Estimated by a model fitted to DFT

NiSb (10-10) (P63/mmc) on top of CuAlO2 (01-12) (R-3m) by ML-predicted r2SCAN+rVV10 (remark: this method failed a lab check: work of separation) → interfacial work of separation 0.46 J m-2
P63/mmc Co(0001) on P4/mmm CuAu(110) by ML-predicted r2SCAN+rVV10 → interfacial work of separation 3.29 J m-2
P21/c Co2Al9(001) on Im-3m Mo(100) by ML-predicted r2SCAN+rVV10 → interfacial work of separation 4.89 J m-2
Ag (100) (Fm-3m) on top of AgCuS (010) (Cmcm) by ML-predicted r2SCAN+rVV10 (remark: this method failed a lab check: work of separation) → interfacial work of separation 1.26 J m-2
YTaO4 (001) (P2/c) on top of TaON (100) (P21/c) by ML-predicted r2SCAN+rVV10 → interfacial work of separation 2.65 J m-2
Pm-3m MgAg(111) on P-3m1 Co2AlSi2(0001) by ML-predicted r2SCAN+rVV10 → interfacial work of separation 2.2 J m-2
RuAl (110) (Pm-3m) on top of SnSe (010) (Cmcm) by ML-predicted r2SCAN+rVV10 (remark: this method failed a lab check: work of separation) → interfacial work of separation 1.47 J m-2
P63/mmc Hf(10-11) on Im-3m Ta(110) by ML-predicted r2SCAN+rVV10 → interfacial work of separation 4.12 J m-2
KPrTe2 (0001) (R-3m) on top of Al2O3 (0001) (R-3c) by ML-predicted r2SCAN+rVV10 → interfacial work of separation 0.82 J m-2
PtSn2 (110) (Fm-3m) on top of Rh (111) (Fm-3m) by ML-predicted r2SCAN+rVV10 → interfacial work of separation 3.06 J m-2
Pm-3m FeRh(100) on P-3m1 MgCl2(0001) by ML-predicted r2SCAN+rVV10 (remark: this method failed a lab check: work of separation) → interfacial work of separation 0.47 J m-2
Pt2Si (100) (I4/mmm) on top of YB2 (11-20) (P6/mmm) by ML-predicted r2SCAN+rVV10 → interfacial work of separation 3.87 J m-2